* NaCoO2 (P41212), (100) surface: ML-DFT (r2SCAN) IP 4.3 eV
* Al₃Pu(BO₃)₄(021) surface (C2): ML-DFT (r2SCAN) IP 4.8 eV
* CsHg₂Br₅(001) surface (P2₁/m): ML-r2SCAN+rVV10 IP 6.6 eV
* FeZrF₆(100) surface (Fm3̄m): ML-DFT (r2SCAN) IP 5.0 eV
* NiAl₂GeO₆(112̄6) surface (R3): ML-DFT (r2SCAN) IP 6.2 eV
* gamma-Cu₃SbS₃(012) surface: ML-r2SCAN+rVV10 IP 5.2 eV
* GaSbTe(001) surface (Pnma): ML-DFT (r2SCAN) IP 5.2 eV
* K₂TlBiI₆(112̄0) surface (R3): ML-r2SCAN+rVV10 IP 6.1 eV
* K₂Ga₂Np₂O₇(0001) surface (P3̄m1): ML-DFT (r2SCAN) IP 1.9 eV
* calcium hexafluoroplatinate (CaPtF₆) (R3̄), (011̄2) facet: ML-r2SCAN+rVV10 IP 8.2 eV
* NaAgY₂O₄(011̄2) surface (P3̄m1): ML-r2SCAN+rVV10 IP 4.7 eV
* ScAsS(210) surface (Pnma): ML-DFT (r2SCAN) IP 5.1 eV
* Pr₃NbO₄I₆(0001) surface (P6₃/m): ML-r2SCAN+rVV10 (remark: 4f levels left out) IP 6.5 eV
* lead sesquioxide (Pb₂O₃) (P2₁/c), (111̄) facet: ML-DFT (r2SCAN) IP 6.0 eV
* Zr₂N₂O(101̄0) surface (P6₃/mmc): ML-DFT (r2SCAN) IP 5.1 eV
* Mg₂CoO₂Br(0001) surface (R3̄m): ML-DFT (r2SCAN) IP 5.2 eV
* AgScO2 (R-3m), (0001) surface: ML-DFT (r2SCAN) IP 4.2 eV
* Pb₂WMoO₈(100) surface (I4̄): ML-r2SCAN+rVV10 IP 7.2 eV
* Ac₂TiN₃H(011) surface (Immm): ML-DFT (r2SCAN) IP 3.3 eV
* ThSiSe₂O₂(130) surface (Pbam): ML-DFT (r2SCAN) IP 5.8 eV
* LiAsW2O8 (P2/c), (100) surface: ML-DFT (r2SCAN) IP 7.0 eV
* Ba₄Sr₂V₃O₁₂(103̄) surface (P1̄): ML-DFT (r2SCAN) IP 2.2 eV
* Y₂ZrSe₅(102) surface (Pnma): ML-DFT (r2SCAN) IP 5.5 eV
* LiAl₂SbN₄(110) surface (Pmn2₁): ML-DFT (r2SCAN) IP 5.5 eV
* Mg₆TiO₈(130) surface (Cmcm): ML-DFT (r2SCAN) IP 5.5 eV
* InMoO4 (C2/m), (20-1) surface: ML-r2SCAN+U IP 5.8 eV
* LaWN3 (R3c), (11-20) surface: ML-DFT-PBEsol IP 5.3 eV
* RbAgTe(001) surface (Pmma): ML-r2SCAN+rVV10 IP 3.6 eV
* RaSr₂La₃O₈(111) surface (P1): ML-DFT (r2SCAN) IP 3.9 eV
* Ti₄ZrO₁₀(1̄12) surface (P1̄): ML-DFT (r2SCAN) IP 7.5 eV
* Mg₃Al₂Se₆(0001) surface (R3̄m): ML-r2SCAN+rVV10 IP 5.2 eV
* magnesium silicon nitride (MgSiN₂) (I4₁/amd), (112) facet: ML-DFT (r2SCAN) IP 4.7 eV